Predictions of a model fitted to DFT (not simulated directly)

Sc15IrC8 in P3m1, (11-20) surface by ML-DFT-r2SCAN → work function 2.97 eV
LaMn2Pd2 in C2/m, monoclinic, (31-1) facet by ML-DFT-r2SCAN → work function 3.46 eV